Predictions of a model fitted to DFT (not calculations).

Compound, Symmetry, Functional, Elastic tensor component C11 [GPa]
BiRh2P, "Cmcm, No. 63", ML-DFT (r2SCAN), 213
Ca9Tl2Pt7Au3, "P-3m1, No. 164", ML-DFT (r2SCAN), 108
NiSnGe2O7, "P1, No. 1", ML-r2SCAN+U, 269
Tm2Ga5Pd5Pt4, "Amm2, No. 38", ML-DFT (r2SCAN), 226
Sc2RuIr3Ge4, "P-4m2, No. 115", ML-DFT (r2SCAN), 200
La4Sb3Te, "I4/mmm, No. 139", ML-r2SCAN+rVV10, 137
La2NiGe2, "Fmm2, No. 42", ML-DFT (r2SCAN), 121
TaRhAl, "P-62m, No. 189", ML-DFT (r2SCAN), 340
Ta3NbC4, Amm2, ML-DFT (r2SCAN), 630
BaB3N4H, Pnma, ML-DFT (r2SCAN), 236
Ca2TiCr3Sn6Pd3, "C2/m, No. 12", ML-DFT (r2SCAN), 127
Rh5S8, "P-3m1, No. 164", ML-DFT (r2SCAN), 169
Pd3In4Sb4, C2/c, ML-DFT (r2SCAN), 108
ZrRhAu2, I-4m2, ML-DFT (r2SCAN), 246
Na2Hf5N3, "R-3m, No. 166", ML-DFT (r2SCAN), 257
Sb4O6I, "C2/m, No. 12", ML-DFT (r2SCAN), 55
Li3FeO4, "P2/c, No. 13", ML-r2SCAN+U and HSE06, 232
YMnRh2N, "P4/mmm, No. 123", ML-DFT (r2SCAN), 299
W2Ir5Ba, "Amm2, No. 38", ML-DFT (r2SCAN), 388
ZnCoSbO6, P42nm, ML-r2SCAN+U, 241
Sr2MgTeO6, "Cc, No. 9", ML-DFT (r2SCAN), 221
GdMgRu, "P-62m, No. 189", ML-DFT (r2SCAN), 122
Ba3CdTi2O9, "P-3m1, No. 164", ML-DFT (r2SCAN), 223
K3TaS4, "P2, No. 3", ML-r2SCAN+rVV10, 37
Co5Pd3, "I-4m2, No. 119", ML-DFT (r2SCAN), 280
MgRh3, Imm2, ML-DFT (r2SCAN), 366
Nb5Ga3B, P63/mcm, ML-DFT (r2SCAN), 356
Li3CaAs2O8, "P1, No. 1", ML-DFT (r2SCAN), 106
MnCo2LiN, P4/mmm, ML-DFT (r2SCAN), 264
Na2Ag4BrCl5, "P213, No. 198", ML-r2SCAN+rVV10, 40
Re2ZnAl, "P4mm, No. 99", ML-DFT (r2SCAN), 392
LiMgCSb, "F-43m, No. 216", ML-DFT (r2SCAN), 111